# Approximate values from a learned model for materials that may not exist (not simulated directly)

ML-r2SCAN with HSE06 band edges gives IrSi/GaN(000-1) (remark: this method failed a lab check) an n-type SBH of 0.58 eV.
ML-r2SCAN with HSE06 band edges predicts that TiC on H-terminated diamond(110) (remark: this method failed a lab check) has an n-type SBH of 4.91 eV.
ML-r2SCAN with HSE06 band edges gives VSn2/ZnSe(001) (remark: this method failed a lab check) an n-type SBH of 1.13 eV.
ML-r2SCAN with HSE06 band edges gives LaPb3/N-terminated diamond(001) (remark: this method failed a lab check) an n-type SBH of 3.51 eV.
ML-r2SCAN with HSE06 band edges gives TiPdGe/AlP(001) (remark: this method failed a lab check) an n-type SBH of 0.58 eV.
ML-r2SCAN with HSE06 band edges gives ScP/InGaAs2(001) (remark: this method failed a lab check) an n-type SBH of -0.03 eV.
ML-r2SCAN with HSE06 band edges predicts that Tb/ZnO(000-1) (remark: this method failed a lab check; 4f levels left out) has an n-type SBH of -0.10 eV.
ML-r2SCAN with HSE06 band edges gives ErGa3/InGaAs2(001) (remark: this method failed a lab check; 4f levels left out) an n-type SBH of -0.31 eV.
ML-r2SCAN with HSE06 band edges predicts that LaC2/AlGaN2(10-10) (remark: this method failed a lab check) has an n-type SBH of 1.76 eV.
ML-r2SCAN with HSE06 band edges predicts that ZrW2/AlGaN2(10-10) (remark: this method failed a lab check) has an n-type SBH of 1.61 eV.
ML-r2SCAN with HSE06 band edges predicts that Ti5Si3/β-Ga2O3(001) (remark: this method failed a lab check) has an n-type SBH of -0.03 eV.
ML-r2SCAN with HSE06 band edges gives Ta2Ni/AlGaAs2(110) (remark: this method failed a lab check) an n-type SBH of 0.81 eV.
ML-r2SCAN with HSE06 band edges predicts that RhO2/Ge(111) (remark: this method failed a lab check) has an n-type SBH of 0.49 eV.
ML-r2SCAN with HSE06 band edges gives ScH2 on Si(110), with segregated Ag (remark: this method failed a lab check) an n-type SBH of 0.39 eV.
ML-r2SCAN with HSE06 band edges gives Ti2Ga3 on InAlAs2(110) (remark: this method failed a lab check) an n-type SBH of 0.41 eV.
ML-r2SCAN with HSE06 band edges gives PdIn/AlN(0001) (remark: this method failed a lab check) an n-type SBH of 2.56 eV.
ML-r2SCAN with HSE06 band edges gives Hf5Si3/Ga2AsSb(001) (remark: this method failed a lab check) an n-type SBH of 0.13 eV.
ML-r2SCAN with HSE06 band edges gives VP/Si(111), with Pt segregated at the interface (remark: this method failed a lab check) an n-type SBH of 0.63 eV.
ML-r2SCAN with HSE06 band edges gives Ta2Co/GaN(000-1) (remark: this method failed a lab check) an n-type SBH of 0.81 eV.
ML-r2SCAN with HSE06 band edges predicts that Nb3Ga/InP(110) (remark: this method failed a lab check) has an n-type SBH of 0.31 eV.
ML-r2SCAN with HSE06 band edges gives RhO2 on CdZnTe2(001) (remark: this method failed a lab check) an n-type SBH of 1.28 eV.
ML-r2SCAN with HSE06 band edges predicts that NbIr/GaAs(001) (remark: this method failed a lab check) has an n-type SBH of 0.54 eV.
ML-r2SCAN with HSE06 band edges predicts that Ru2Si/Ga2AsSb(110) (remark: this method failed a lab check) has an n-type SBH of 0.04 eV.
ML-r2SCAN with HSE06 band edges predicts that HfH2 on AlN(10-10) (remark: this method failed a lab check) has an n-type SBH of 2.29 eV.